Surrogate-model predictions

Calculations on Sr(001) on TiAl-ended Ti3AlC(111) (antiperovskite structure) with ML-r2SCAN+rVV10 (remark: this method has passed no lab check, and failed one on pairs that react) yield a work of separation of 1.68 J m-2.

Calculations on RuAl (110) on top of N-terminated Ti3AlN (111) with ML-r2SCAN+rVV10 (remark: this method has passed no lab check, and failed one on pairs that react) yield a work of separation of 3.77 J m-2.

Calculations on F-43m InSb (110)/Pnma CaZrO3 (001) with ML-r2SCAN+rVV10 yield a work of separation of 0.55 J m-2.

Calculations on P63/mcm Nb5N6 (10-10)/P6/mmm ThIr5 (10-10) with ML-r2SCAN+rVV10 yield a work of separation of 3.63 J m-2.

Calculations on I4/mcm Ta2B (001)/Pnma CsPbBr3 (010) with ML-r2SCAN+rVV10 (remark: this method failed a lab check: work of separation) yield a work of separation of 1.56 J m-2.

With ML-r2SCAN+rVV10, we obtain for R-3m NaInSe2(11-20) on Fdd2 Au2O3(110) a work of separation of 2.11 J m-2.

Calculations on I4/mmm TiGa3(001) on I-4 ZnGa2Se4(001) with ML-r2SCAN+rVV10 (remark: this method failed a lab check: work of separation) yield a work of separation of 2.02 J m-2.

Calculations on Pnma LaRhO3 (001)/P4mm BaTiO3 (110) with ML-r2SCAN+rVV10 yield a work of separation of 2.91 J m-2.